Surrogate-model predictions for known or invented materials.

formula; functional; remark; Schottky barrier to the conduction band [eV]
WC(10-11)/K2PtS2(011); ML-r2SCAN+rVV10 with HSE06 band edges; this method failed a lab check; 0.40